| Compound | Space group | Case | Method | Remark | Result |
|---|---|---|---|---|---|
| tetragonal tungsten disilicide (001)/orthorhombic Ba₂ZnBi₂(010) interface | - | - | ML-r2SCAN+rVV10 with HSE06 band edges | this method failed a lab check | n-type Schottky barrier height 0.17 eV |
| Zr₂GeN₄ | I4₁md | - | ML-r2SCAN+rVV10 | - | ΔHf -1.16 eV/atom |
| MgCdF4 | P21/c | at 300 K | ML-r2SCAN+U | - | isotopically pure lattice thermal conductivity 4.0 W/m·K |
| Mo₂NiPd₃ intermetallic | Pm | - | ML-r²SCAN | - | shear modulus μ 90 GPa |
| amorphous As₁₇Te₈₃ | - | - | ML-r2SCAN+D3 | a learned potential made the glass | formation energy 0.12 eV/atom |
| lanthanum hafnium oxide (La₂HfO₅) | Pnma | - | ML-r²SCAN | - | shear modulus μ 54 GPa |
| V4SiMo7W21C28 | Imm2 | - | ML-r²SCAN | - | predicted band gap 0.00 eV |
| Rh | Fm3̄m | single sulfur impurity atom | ML-r²SCAN | - | enthalpy of solution from the pure element 1.07 eV |
| amorphous Si₀.₈₄Zr₀.₁₆OxNy (N/(N+O) = 0.78) | - | - | ML-r2SCAN with HSE06's shift | a learned potential made the glass; this method failed a lab check | predicted Tauc bandgap Eg 3.56 eV |
| Rb3TaSe4 | Pnma | - | ML-r2SCAN+rVV10 | - | shear modulus μ 7.7 GPa |
| Mg₂SbI (112) | Cmcm | - | ML-r2SCAN+rVV10 | - | surface formation energy 0.39 J m-2 |
| In₆PtGe₂O₉ | Fm3̄m | - | ML-r²SCAN | - | high-frequency dielectric constant ε∞ (r2SCAN) 6.39 |
| La₅Sn₂ intermetallic | C2/c | (110) slab | ML-r²SCAN | - | surface formation energy 0.84 J m-2 |
| beryllium telluride (001) covered by ScIn₃ | - | - | ML-r²SCAN | - | interface energy per unit area 0.05 J m-2 |
| NbV3W | C2/m | - | ML-r²SCAN | - | ρ(300 K) 44.3 μΩ cm |
| LaScZrIr₂ intermetallic | I4̄m2 | neutral Zr vacancy (VZr), Zr-rich | ML-r²SCAN | - | ΔEf 2.60 eV |
| amorphous Zr45La29Hf26 oxide | - | - | ML-r2SCAN+rVV10 | a learned potential made the glass | formation energy -3.73 eV/atom |
| tantalum gallium carbide (Ta₄GaC₃) | P6₃/mmc | - | ML-r²SCAN | without LO-TO splitting | highest optical phonon frequency at Γ 677 1/cm |
| Rh₅Zn₅Ti₄Ta₄Mg₂ (112̄0) | P3m1 | - | ML-r²SCAN | - | vacuum work function 4.20 eV |
| barium scandium vanadium oxide (Ba₂ScV₃O₁₁) | P2₁/c | - | ML-r²SCAN | without LO-TO splitting | highest optical phonon frequency at Γ 968 1/cm |
| TiPtSn | F-43m | - | ML-r2SCAN+rVV10 | - | mean κ_lat at 300 K with no phonon–isotope scattering (r2SCAN phonon BTE) 19.2 W/m·K |
| sodium indium vanadium fluoride (Na₂InVF₆) | Imm2 | - | ML-r²SCAN | - | effective mass of electrons 26.2 m0 |
| strontium silver bismuth oxide (SrAgBiO₃) | P2₁/m | at 300 K | ML-r2SCAN+rVV10 | - | isotopically pure lattice thermal conductivity 2.83 W/m·K |
| C₅H₉F₂N₃ | P2₁/c | - | ML-r2SCAN+rVV10 | - | effective mass of electrons 4.3 m0 |
| antifluorite lithium oxide (111) on hexagonal BaAgP(101̄0) | - | - | ML-r2SCAN+rVV10 with HSE06 band edges | - | VBO (Li₂O − BaAgP) -2.56 eV |
| Sc₆Pd₅ intermetallic | Immm | Pd vacancy diffusion, path: the easiest | ML-r2SCAN on a learned potential's paths | - | migration energy ΔEm 1.31 eV |
| Cu3MgCr8S16 | R3m | - | ML-HSE06 | - | predicted band gap 0.00 eV |
| EuSiN₂ (010) | P2₁/c | - | ML-r²SCAN | - | surface formation energy 1.06 J m-2 |
| RhBi₂ intermetallic | I4/mmm | Rh_Bi–Bi_Rh double antisite, charge: 0 | ML-r²SCAN | - | antisite pair formation energy (nearby sites) 2.92 eV |
| LiVF6 | P42/mmc | - | ML-r2SCAN+U | - | predicted band gap 3.14 eV |
| La₈Zn₄Pt₃Rh₄ intermetallic | C2/m | - | ML-r²SCAN | - | Drude plasma energy ħΩ_p 2.41 eV |
| C₈H₈O₂ | P2₁/c | Cl atom occupying an O lattice site (ClO) | ML-r2SCAN+rVV10 with HSE06 band edges | further charges may be stable | (+1/0) level relative to the valence band maximum 1.85 eV |